A fitted model's guesses for materials that may not exist.

Task: estimate the ML-r2SCAN+U result for monoclinic Ag5Cr2F12 in C2/m.
Answer: gap to the next-higher conduction band in the same spin channel 0.74 eV

Task: estimate the ML-r2SCAN+rVV10 result for KAgOsBr6 in P-31c.
Answer: gap to the next-higher conduction band in the same spin channel 0.00 eV

Task: estimate the ML-r2SCAN+U result for monoclinic PtGaV2O6 in C2/c.
Answer: gap to the next-higher conduction band in the same spin channel 0.03 eV

Q: What does ML-r2SCAN+rVV10 give for triclinic Rb6Np2MnTeSe7 in P-1?
A: The gap to the next-higher conduction band in the same spin channel is 0.02 eV.

Q: What does ML-r2SCAN+U give for orthorhombic SrMnWO6 in Aea2?
A: The gap to the next-higher conduction band in the same spin channel is 0.09 eV.

Q: What does ML-r2SCAN+rVV10 give for orthorhombic TlCeSe2 in Pnnm?
A: The gap to the next-higher conduction band in the same spin channel is 0.01 eV.

Q: What does ML-r2SCAN+U give for Nd2MgMnO8 in R3?
A: The gap to the next-higher conduction band in the same spin channel is 0.31 eV.

Q: What does ML-r2SCAN+U give for trigonal BaCo3SnBr6F4 in P-31m?
A: The gap to the next-higher conduction band in the same spin channel is 0.04 eV.